Output of a DFT surrogate for materials that may not exist (not first-principles results).

With ML-r2SCAN, we obtain for the (1 0 0) face of Ir3Ga2 (#127) a surface energy σ of 1.76 J m-2.
Calculations on the H(i) defect in HgIn4As4Se (#160) (at the defect's most favorable μ limit) with ML-r²SCAN+rVV10 with HSE06 band edges (remark: further charges may be stable) yield a defect formation energy at mid-gap of 1.03 eV.
With ML-r²SCAN+rVV10 with HSE06 band edges, we obtain for Pa-3 MgTe2(110) on C2/c Nb2O5(100) a ΔEv (MgTe2 relative to Nb2O5) of 3.50 eV.
Calculations on crystalline Ta3Mo in contact with a-ZrO2 with ML-r2SCAN (remark: a learned potential made the glass) yield an unrelaxed work of separation of 3.52 J m-2.
With ML-HSE06, we obtain for FeZrS (#216) a high-frequency relative permittivity of 16.4.
Calculations on the (0 1 0) face of TiZr2FeCu2Al3 (#38) with ML-r2SCAN yield a surface energy σ of 1.99 J m-2.
With ML-HSE06, we obtain for the (1 1 -1) face of germanium arsenide (GeAs) (#2) (from the bulk band edges) an IP of 5.06 eV.
With ML-r²SCAN+D4, we obtain for SrCoMnN2 (Cmcm) a K0 of 98 GPa.
Calculations on YMn4Si (#65) with ML-r2SCAN yield a ΔHf of -0.27 eV per atom.
Calculations on La8Sb2Te2CO3 (P2/m) with ML-r²SCAN+rVV10 yield a K0 of 72 GPa.
Calculations on the dilute limit of Ca doping in tin (Sn) (#227) with ML-r2SCAN yield a ΔH_sol (elemental solute reference) of -0.15 eV.
Calculations on the Ge(Ga) defect in ZnGa4P4S (#160) with ML-r²SCAN with HSE06 band edges (remark: further charges may be stable) yield a (+1/0) donor level above the valence band of 2.14 eV.